Compound & Space group & Method & Maximum Drude plasma frequency [eV] \\
\hline
Zr8GeAs3Te4 & R-3m & ML-r2SCAN+rVV10 & 3.68 \\
Zr5Ca2 & R3m, No. 160 & ML-DFT-r2SCAN & 2.24 \\
Mg3Sc3Ge4Rh2Au9 & C2/m, No. 12 & ML-DFT-r2SCAN & 4.35 \\
Ni6PdAl & P4/mmm & ML-DFT-r2SCAN & 5.28 \\
Zr6NiGe2 & P-62m & ML-DFT-r2SCAN & 4.80 \\
NiCa4Si3 & P1, No. 1 & ML-DFT-r2SCAN & 3.01 \\
Au3ZnSc2 & P4mm, No. 99 & ML-DFT-r2SCAN & 4.40 \\
AlCuSr & C2/m, No. 12 & ML-DFT-r2SCAN & 4.64 \\
Sn2Hf6B & P-62m, No. 189 & ML-DFT-r2SCAN & 5.10 \\
La2BInC & P4/mmm & ML-DFT-r2SCAN & 3.70 \\
La6Si2H & P21/c, No. 14 & ML-DFT-r2SCAN & 1.40 \\
GaTa3Ir4La2 & P-4m2, No. 115 & ML-DFT-r2SCAN & 3.41 \\
In9V2Al3Mg5Ba3 & Cm, No. 8 & ML-DFT-r2SCAN & 2.50 \\
In4Ir5Fe & C2221, No. 20 & ML-DFT-r2SCAN & 3.98 \\
SnInSr2 & P21/m, No. 11 & ML-DFT-r2SCAN & 2.76 \\
GaIn5Rh6 & Cmmm, No. 65 & ML-DFT-r2SCAN & 5.27 \\
Zn2TbSr4 & R-3m, No. 166 & ML-DFT-r2SCAN & 2.09 \\
AuMn4Ca2Ge3 & P-4m2, No. 115 & ML-DFT-r2SCAN & 2.29 \\
Al12Ru7Sr2 & P-6, No. 174 & ML-DFT-r2SCAN & 3.10 \\
BaZr4HPtC8 & Pm, No. 6 & ML-DFT-r2SCAN & 3.10 \\
PtSc2La & P4/mmm, No. 123 & ML-DFT-r2SCAN & 4.48 \\
Zn2GaSr8 & Cm, No. 8 & ML-DFT-r2SCAN & 1.68 \\
Mo4Zr & C2/m, No. 12 & ML-DFT-r2SCAN & 6.79 \\
Se6IrPt & P-31c, No. 163 & ML-DFT-r2SCAN & 2.78 \\
Rh15Pt7Zr12K2 & C2/m, No. 12 & ML-DFT-r2SCAN & 3.34 \\
Ta2AlGe & P4mm & ML-DFT-r2SCAN & 4.81 \\
Re3Na6O & R3, No. 146 & ML-DFT-r2SCAN & 2.27 \\
Sc4COS2 & Amm2, No. 38 & ML-DFT-r2SCAN & 4.05 \\
Au3Pd4Zr & I4/mmm, No. 139 & ML-DFT-r2SCAN & 4.12 \\
GaCu2Sc3 & P4/mmm, No. 123 & ML-DFT-r2SCAN & 4.38 \\
Ca2YSnP & P4/mmm & ML-DFT-r2SCAN & 1.33 \\
Ta2TiTe2S4 & P3m1, No. 156 & ML-r2SCAN+rVV10 & 2.31 \\